Surrogate-model predictions

Crystal	System	Method	Remark	(+4/+2) charge transition level above the VBM [eV]
monoclinic HfO$_2$	Se incorporated on the O sublattice next to Ni at an interstitial site	ML-estimated HSE06	shallow levels aren't counted	1.35